Surrogate-model predictions

Formula & Space group & System & Functional & Result \\
\hline
zinc-blende GaP & - & nearest-neighbor pair of F on the P site and Be in place of one Ga atom & ML-estimated HSE06 & binding energy (positive if they attract) (Be_Ga(-1) + F_P(+2) → Be_Ga–F_P(+1)) 1.33 eV \\
3C-SiC & - & first-neighbour pair formed by the O interstitial and substitutional Ga on the C site & estimated HSE06 & Fermi-level-dependent binding energy at mid-gap 0.72 eV \\
InGaZnO4 & P2/m & Si substituting for In next to a V_Ga vacancy, an ordered alloy & surrogate HSE06 & binding energy of the pair in charge state +3 0.75 eV \\
silicon & - & C_i defect and a single Fe interstitial side by side & estimated HSE06 & neutral-state association energy 1.5 eV \\